Estimates, from a fitted model

For each compound: ML-estimated melting temperature [kelvin]; ML-estimated ΔH_f [eV/atom]; ML-estimated volume per atom [Å³ per atom]; ML-estimated Debye temperature [K]; ML-estimated coefficient of thermal conductivity [W/(m K)]
Cl12Ni3Rb3Sc, 914, -1.72, 25.6, 200, 1.0
NaCdF3, 1107, -2.62, 13.73, 330, 2.3
CsGdO2, 1905, -2.91, 19.42, 280, 2.2
Ti2Bi, 1598, -0.30, 19.93, 210, 6.0
Fe2(HAsO3)3, 789, -1.30, 12.18, 330, 2.2
SrPt, 1750, -0.76, 26.0, 200, 38
Pd3Sb2S2, 988, -0.47, 19.46, 190, 10
TlMoO4, 1048, -1.65, 15.67, 210, 1.8